Estimates from a network trained on simulations

ML-r²SCAN, with HSE06's ε∞ predicts that Y₂Mn₃Te₃O₁₈ [P321] has a total (electronic + ionic) dielectric constant of 12.2.

ML-r2SCAN meta-GGA gives amorphous Si69Mg31 oxynitride with 32% N (remark: a learned potential made the glass) a predicted energy gap including band tails of 3.43 eV.

ML-HSE06 hybrid DFT predicts that C4H7AsO2S2 [Fdd2] has a predicted band gap of 4.39 eV.

ML-r2SCAN meta-GGA gives paired Fe-on-Cu and Cu-on-Fe antisites in FeCu₅ [I4/mcm] (charge: 0) a total energy change on exchanging the positions of two nearby atoms of 0.00 eV.

ML-r2SCAN meta-GGA gives Nb–Zr metallic glass (59 at.% Nb and 41 at.% Zr) (remark: a learned potential made the glass) a formation energy of 0.16 eV/atom.

ML-r2SCAN meta-GGA predicts that the (110) surface of Ga4Co5NO12 [I-4] has a surface energy per unit area of 1.48 J/m².

ML-r2SCAN meta-GGA predicts that neutral v(Si) in LaSi₂P₂ [P-3m1] (Si-rich limit) has an E_f of 0.67 eV.

ML-r²SCAN+rVV10 predicts that bilayer LaSiBr (remark: this method failed a lab check) has a separation work of 0.242 J/m².

ML-r2SCAN meta-GGA gives F dissolved in Ni at 900 K a free energy of grain boundary segregation of -1.40 eV.

ML-r2SCAN meta-GGA predicts that Cu₅Zr₂O₆ [P-31m] has an intrinsic resistivity at 300 K of 73 micro-ohm cm.

ML-r²SCAN with HSE06 band edges predicts that P on O's site in BaZnO2 [P3121] (remark: further charges may be stable) has a trap level Et − Ev (+/0) of 1.70 eV.

ML-r²SCAN and r²SCAN+rVV10 predicts that GeS2 [R-3m] has a total (electronic + ionic) dielectric constant of 15.3.

ML-r²SCAN+rVV10 predicts that Pb₃Se₂Br₂ [Pnma] has a conduction-band effective mass of 0.50 mₑ.

ML-r²SCAN with HSE06 band edges predicts that Mg(Y) in SrY₂O₄ [Fd-3m] (remark: further charges may be stable) has an acceptor ionization energy (0/-) of 1.19 eV.

ML-r2SCAN meta-GGA predicts that BaAgScSe₃ [P2₁/m] has an ε∞ of 7.13.

ML-r2SCAN meta-GGA gives Li₂HfAsP [P3m1] (remark: without LO-TO splitting) an ω_max(Γ) of 421 cm^-1.